Estimated by a model fitted to DFT

sapphire (alumina), Hf-Li pair (HfAl–LiAl); ML-predicted HSE06 (remark: shallow levels aren't counted); transition level above valence band (-1/-2): 7.73 eV
alpha-quartz silica (space group P3221), Cu-Ga pair (CuSi–GaSi); surrogate HSE06 (remark: shallow levels aren't counted); transition level above valence band (0/-1): 1.59 eV